Please note that all values here are machine-learned estimates of the indicated method's results, not actual calculations or measurements. Some random noise has been added.

For the binding energy (neutral pair relative to its separate neutral parts, positive if bound) of Ag at an interstitial site and interstitial Mo side by side in Si2N2O (Cmc21), ML-estimated HSE06 yields 0.6 eV.
The ML-estimated HSE06 association energy (energy released on pairing, with all species neutral) for the first-neighbour pair formed by Cr occupying one Ge site and the Te-on-O substitution in rutile GeO2 is 1.14 eV.
The short answer is that the ML-estimated HSE06 neutral-pair binding energy (positive when the pair is more stable than its separate neutral parts) for substitutional F on the C site with an interstitial Cl atom as its nearest neighbour in 3C-SiC is about 5.5 eV.
The ML-estimated HSE06 result for the neutral-pair binding energy of the C-on-S substitution paired with an interstitial Al atom at nearest-neighbour distance in zinc-blende ZnS is about 6.2 eV.
The ML-estimated HSE06 prediction for the complex binding energy (sum of the two neutral formation energies minus that of the neutral pair) of the nearest-neighbour configuration of Ag substituting for Zn and one P atom in place of a host O atom in wurtzite ZnO is 0.7 eV.
This section concerns an extra S atom between lattice sites with a single Cl atom replacing P as its nearest neighbour in InP, whose pair stabilization energy (energy saved by combining two neutral defects into a neutral complex) in ML-estimated HSE06 is about 2.1 eV.
Using ML-estimated HSE06, we find that the pair binding energy (neutral charge states, negative if unbound) for one Cl atom in place of a host O atom with the F_i defect as its nearest neighbour in TiO2 (P42/mnm) is 2.2 eV.
Result for interstitial vanadium and B on the W sublattice in adjacent positions in the bulk 2H-WSe2 lattice, ML-estimated HSE06 level, neutral complex binding energy: about 4.29 eV.
The table lists the ML-estimated HSE06 association energy (energy released on pairing, with all species neutral) for a pair of adjacent defects in quartz-type GeO2 comprising a vacancy left by a missing Ge atom and an extra Fe atom between lattice sites as about 10.29 eV.
Estimated pair binding energy (energy of the isolated neutral defects minus that of the neutral pair) for the Al_i defect next to one N atom in place of a host O atom in anatase TiO2 (ML-estimated HSE06): 2.9 eV.
We consider the nearest-neighbour pair of the Mo_i defect and Fe occupying one Cu site in Cu2O (remark: all defects neutral), for which the ML-estimated HSE06 pairwise binding energy is 2.2 eV.
In ML-estimated HSE06, the association energy (energy released on pairing, with all species neutral) associated with the Pt interstitial with an interstitial Cu atom as its nearest neighbour in ZrSiO4 is about 1.4 eV.
